Estimated by a model fitted to DFT

According to estimated HSE06, La substituting for Ga and substitutional Mo on the Ga site on neighbouring sites in zinc-blende GaAs (remark: shallow levels aren't counted) has a 0/-1 level below the conduction band minimum of 0.17 eV.
At the ML-HSE06 level, Hf occupying one Zr site and K substituting for Hf on neighbouring sites in Hf0.5Zr0.5O2 in hafnia's polar orthorhombic form, with Hf and Zr in alternate (001) planes (remark: shallow levels aren't counted) shows a CBM-referenced depth of ε(+1/0) of 4.57 eV.
At the ML-predicted HSE06 level, a complex of the Ag-on-Ga substitution and Ti occupying one In site at nearest-neighbour separation in InGaZnO4 (P2/m) (an ordered alloy) (remark: shallow levels aren't counted) shows a charge transition level (+1/0) below the conduction band minimum of 2.38 eV.
At the ML-HSE06 level, a Mg atom occupying a Zn site next to a Mn_i interstitial in zinc-blende ZnSe (remark: shallow levels aren't counted) shows a distance of the +3/+2 level below the conduction band of 2.41 eV.
According to ML-HSE06, the nearest-neighbour pair of one Mg atom in place of a host Sn atom and a single Be atom replacing Sn in rutile SnO2 (remark: shallow levels aren't counted) has a charge transition level (0/-1) below the conduction band minimum of 1.65 eV.
According to estimated HSE06, Be in place of one La atom paired with a Cl atom at an interstitial site in rhombohedral LaAlO3 (R-3c) (remark: shallow levels aren't counted) has a transition level below conduction band (0/-1) of 3.05 eV.
According to ML-estimated HSE06, one Zr atom in place of a host Zn atom paired with Ge substituting for Zn at nearest-neighbour distance in zincite (ZnO) (remark: shallow levels aren't counted) has a transition level below conduction band (+2/+1) of 0.14 eV.
According to estimated HSE06, the Si_Hf-Ni_i complex in HfO2 (Pca21) (remark: shallow levels aren't counted) has a CBM-referenced depth of ε(-3/-4) of 0.42 eV.
At the estimated HSE06 level, the C_O-Ti_i pair in rutile (TiO2) (remark: shallow levels aren't counted) shows a ε(+6/+4) measured down from the conduction band edge of 1.13 eV.
At the ML-estimated HSE06 level, a nearest-neighbor pair of a gallium atom occupying an oxygen site and a boron atom occupying an indium site in bixbyite In2O3 (Ia-3) (remark: shallow levels aren't counted) shows an energy of the +5/+3 transition below the conduction band bottom of 1.29 eV.
According to ML-HSE06, the F_i defect in the first coordination shell of C occupying one O site in bixbyite Y2O3 (remark: shallow levels aren't counted) has a distance of the +1/0 level below the conduction band of 2.29 eV.
At the ML-estimated HSE06 level, Nb substituting for Si beside substitutional Ga on the Si sublattice in α-quartz SiO2 (remark: shallow levels aren't counted) shows an energy of the 0/-1 transition below the conduction band bottom of 2.12 eV.